Estimates for ideal, clean interfaces

Pb2O3(100) covered by tetragonal MoO2(100) by surrogate r²SCAN+rVV10 (remark: this method failed a lab check: work of separation) → work of separation 0.41 J/m²
cubic CdSe(111)A covered by Y5Si3(0001) by surrogate r²SCAN+rVV10 (remark: this method failed a lab check: work of separation) → work of separation 2.24 J/m²
P63/mmc V2GaC(0001) on P-1 Ca2V2O7(001) by surrogate r²SCAN+rVV10 (remark: this method failed a lab check: work of separation) → work of separation 2.55 J/m²
P63/mmc Ti2AlN(0001) on P63/mmc Tl(10-11) by surrogate r²SCAN+rVV10 → work of separation 2.44 J/m²